# A fitted model's guesses (not first-principles results)

When a LaOs2/CdS(0001) Schottky junction is calculated with ML-DFT (r2SCAN), the interfacial energy is -2.1 J/m². When Cu2Sb on AlN(10-10) is calculated with ML-DFT (r2SCAN), the interfacial energy is 2.0 J/m². We ran ML-DFT (r2SCAN) on Fe3Pt on AlSb(110) and found that its interfacial energy is 1.3 J/m². When a WIr/AlGaAs2(001) Schottky junction is calculated with ML-DFT (r2SCAN), the interfacial energy is 1.3 J/m². When a Hf3Rh5/diamond(001) Schottky junction is calculated with ML-DFT (r2SCAN), the interfacial energy is 4.1 J/m². We ran ML-DFT (r2SCAN) on a BeCu/CdS(10-10) Schottky junction and found that its interfacial energy is 0.7 J/m². We ran ML-DFT (r2SCAN) on CuAl2 on InGaP2(110) and found that its interfacial energy is 0.7 J/m². When ScGa2 on 6H-SiC(0001) is calculated with ML-DFT (r2SCAN), the interfacial energy is 1.5 J/m².